Surrogate-model predictions

When a Mg_Si substitution next to a potassium interstitial in 4H-SiC is calculated with ML-predicted HSE06, the binding energy (attraction positive) for Mg_Si(-1) + K_i(+1) → Mg_Si–K_i(0) is 1 eV.
When In on the Hf site next to a N atom at an interstitial site in monoclinic HfO2 (P21/c) is calculated with ML-predicted HSE06, the reaction energy gain for In_Hf(0) + N_i(+3) → In_Hf–N_i(+3) is 0.9 eV.